# Estimates from a network trained on simulations for real and hypothetical materials

ML-DFT-r2SCAN predicts that the tetragonal In<sub>2</sub>PdRu (103) surface (P4/nmm, no. 129) has a work function of 4.50 eV.

ML-DD-RSH-CAM gives a N-site vacancy in trigonal In<sub>7</sub>N<sub>8</sub>Y (P3m1, no. 156) (remark: further charges may be stable) a transition level above valence band (+1/0) of 1.12 eV.

ML-r²SCAN+rVV10 gives a-Zr–H (64 at.% Zr and 36 at.% H, ρ = 1.872 g/cm³) (remark: a learned potential made the glass) a formation energy of -0.32 eV/atom.

ML-DFT-HSE06 predicts that cubic CaO<sub>6</sub>SrTiZr (F-43m, no. 216) has an electronic permittivity of 4.45.

ML-r²SCAN+U and HSE06 predicts that orthorhombic FeMgO<sub>5</sub>P (Pnma, no. 62) has a static permittivity of 10.2.

ML-r²SCAN+rVV10 with HSE06 band edges predicts that the α-W(110)/NaHF<sub>2</sub>(01-12) contact (remark: this method failed a lab check) has an electron barrier of 2.83 eV.

ML-r²SCAN+rVV10 gives a-Ag–Ge–Te–S (13 at.% Ag, 27 at.% Ge, 45 at.% Te and 15 at.% S) (remark: a learned potential made the glass) a formation energy of -0.01 eV/atom.

ML-r²SCAN+rVV10 with HSE06 band edges predicts that Cu3Au(111) on ZrO2(−111) (baddeleyite structure) has an electron barrier of 1.62 eV.

ML-r²SCAN+rVV10 predicts that 2L-CuTe<sub>2</sub>Br (remark: this method failed a lab check) has a work of separation of 0.314 J/m².

ML-DFT-HSE06 gives orthorhombic AgCl<sub>4</sub>CuTl<sub>2</sub> (Imma, no. 74) a predicted band gap of 2.60 eV.

ML-DFT-r2SCAN predicts that orthorhombic Au<sub>12</sub>Cu<sub>2</sub>NiTaTi (Cmmm, no. 65) has a bulk modulus of 162 GPa.

ML-DFT-r2SCAN gives CaEuH2Cl2 (P4mm) a mean electron mass of 0.66 electron masses.

ML-r²SCAN+rVV10 with HSE06 band edges gives a substitutional Cl impurity at the Se site in monoclinic AsGeSe (C2/m, no. 12) (under the most favorable growth conditions for the defect) (remark: further charges may be stable) a formation energy with Fermi level in mid gap of 1.00 eV.

ML-DFT-r2SCAN gives monoclinic La<sub>5</sub>Pb<sub>3</sub>S (C2, no. 5) a predicted band gap of 0.00 eV.

ML-r²SCAN+rVV10 predicts that CuReAgICl7 (R3m) has a mean electron mass of 3.7 electron masses.

ML-DFT-r2SCAN predicts that monoclinic NPt<sub>3</sub>Ti<sub>3</sub> (P2<sub>1</sub>/m, no. 11) has an energy of formation of -1.16 eV per atom.

ML-DFT-HSE06 predicts that CdYGaO4 (010) (Pnma, no. 62) (from the bulk band edges) has an ionization potential of 6.94 eV.

ML-r²SCAN with HSE06 band edges predicts that a Nb<sub>2</sub>Se/Si(001) Schottky contact (remark: this method failed a lab check) has an electron barrier of 0.42 eV.

ML-r²SCAN+rVV10 predicts that amorphous Hf-Si-O-N (cation ratio Hf:Si = 63:37, N/(N+O) = 0.42) (remark: a learned potential made the glass) has a Young's modulus of 150 GPa.

ML-DFT-r2SCAN gives a neutral Ge-site vacancy in orthorhombic Ge<sub>6</sub>Y<sub>5</sub> (Cmcm, no. 63) (at the Ge-rich extreme) a defect formation energy of 1.13 eV.

ML-r²SCAN+U predicts that YTa(PO4)2(SeO4) (Cc) has a shear modulus of 30.4 GPa.

ML-r²SCAN+D4 predicts that the trigonal Hf<sub>2</sub>N<sub>2</sub>Zr (01-13) surface (P-3c1, no. 165) has a work function of 3.30 eV.

ML-DFT-r2SCAN predicts that triclinic Ga<sub>2</sub>Li<sub>14</sub>NbO<sub>24</sub>Ta<sub>7</sub> (P-1, no. 2) has an energy of formation of -2.52 eV per atom.

ML-r²SCAN+U predicts that ZnBiRhO4 (Imma) (at 300 K) has an isotopically pure lattice thermal conductivity of 8.0 W/(m K).

ML-r²SCAN+rVV10 gives C15H17NO2 (P-1) a mean electron mass of 6.7 electron masses.

ML-DFT-HSE06 gives trigonal Ga<sub>3</sub>LaO<sub>3</sub> (P-3m1, no. 164) a predicted band gap of 0.00 eV.

ML-DFT-r2SCAN predicts that a Pt<sub>3</sub>La gate electrode on HfSiO<sub>4</sub> (remark: a learned potential made the glass) has a unrelaxed work of separation of 1.58 J/m².

ML-r²SCAN+U predicts that AsNiTa2O8 (P-3m1) has a hole mass of 4.3 m_e.

ML-r²SCAN+U gives the monoclinic F<sub>5</sub>FeRb<sub>2</sub> (100) surface (C2/m, no. 12) an ionization potential of 6.13 eV.

ML-r²SCAN with HSE06's shift gives amorphous Sc33Ga12Te55 (remark: a learned potential made the glass; this method failed a lab check) a predicted Tauc gap of 1.49 eV.

ML-DD-RSH-CAM predicts that a substitutional Sn impurity at the In site in rhombohedral CdInPSe (R3m, no. 160) (remark: further charges may be stable) has a transition level above valence band (+1/0) of 1.55 eV.

ML-DFT-r2SCAN predicts that orthorhombic Au<sub>6</sub>Cu<sub>5</sub>Zn (Immm, no. 71) has a predicted band gap of 0.00 eV.